Machine-learning estimates, not calculations

Be (0001) deposited on BN (0001) (layered boron nitride type) / ML-r2SCAN+rVV10 (remark: this method failed its lab check) / work of separation: 0.3 J/m²
rhombohedral Pt3Te4 (0001) deposited on AlB2-type ThNi2 (10-11) / ML-r2SCAN+rVV10 / work of separation: 1.7 J/m²
TiO2 (100) [P4_2/mnm] deposited on trigonal Tm2O2S (01-11) / ML-r2SCAN+rVV10 / work of separation: 0.9 J/m²
Al3Sc(111) on PbF2(111) (fluorite structure) / ML-r2SCAN+rVV10 (remark: this method failed a lab check: a work of adhesion's change between two substrates) / work of separation: 1 J/m²
orthorhombic Ir2Si (100) deposited on tetragonal K2MgH4 (001) / ML-r2SCAN+rVV10 (remark: this method failed a lab check: work of separation) / work of separation: 1.7 J/m²
tetragonal CdSnP2 (110) deposited on cubic Ca3BiN (110) / ML-r2SCAN+rVV10 / work of separation: 1.2 J/m²
Cu3Au-type VIr3 (110) deposited on hexagonal YCuO2 (10-10) / ML-r2SCAN+rVV10 (remark: this method failed a lab check: work of separation) / work of separation: 2.2 J/m²
fcc Cu (111) deposited on orthorhombic Pd3S (111) / ML-r2SCAN+rVV10 / work of separation: 3.1 J/m²
bcc Cr (110) deposited on A15 W (100) / ML-r2SCAN+rVV10 / work of separation: 5 J/m²
cubic BaTe (100) deposited on orthorhombic NaAlF4 (010) / ML-r2SCAN+rVV10 / work of separation: 0.3 J/m²
hexagonal WN (10-10) deposited on cubic V3Sb (111) / ML-r2SCAN+rVV10 / work of separation: 3.3 J/m²
Im-3m Fe(110) on I-42d CuGaS2(101) / ML-r2SCAN+rVV10 (remark: this method failed a lab check: work of separation) / work of separation: 2.1 J/m²